Q: What does ML-r2SCAN give for Cr2RhTe4 (Im-3)?
A: The zero-point energy (ZPE) is 25.8 meV/atom.

Task: estimate the ML-r2SCAN+U result for BaCdO4Sn (Imma).
Answer: zero-point energy (ZPE) 52.4 meV/atom

Task: estimate the ML-r2SCAN result for MnTa2Te4 (C2/m).
Answer: zero-point energy (ZPE) 23.3 meV/atom

Q: What does ML-r2SCAN give for InZr2F11 (Ibam)?
A: The zero-point energy (ZPE) is 53.3 meV/atom.

Q: What does ML-r2SCAN give for Mg3Sn (R3c)?
A: The zero-point energy (ZPE) is 28.9 meV/atom.

Q: What does ML-r2SCAN give for LaSc3N4 (P2/c)?
A: The zero-point energy (ZPE) is 58.5 meV/atom.

Task: estimate the ML-r2SCAN result for Na3O12S3V (R3c).
Answer: zero-point energy (ZPE) 88 meV/atom

Q: What does ML-r2SCAN+U give for ErCoO3 (I4/mmm)?
A: The zero-point energy (ZPE) is 69.1 meV/atom.

Q: What does ML-r2SCAN+rVV10 give for BaCa8SrTe10 (P2_1)?
A: The zero-point energy (ZPE) is 21.5 meV/atom.

Task: estimate the ML-r2SCAN result for BMg3Mo2N9Sc2 (R3c).
Answer: zero-point energy (ZPE) 82 meV/atom

Task: estimate the ML-r2SCAN result for YRh3Si (Pm-3m).
Answer: zero-point energy (ZPE) 33.9 meV/atom

Q: What does ML-r2SCAN give for RuSc (Pm-3m)?
A: The zero-point energy (ZPE) is 32.5 meV/atom.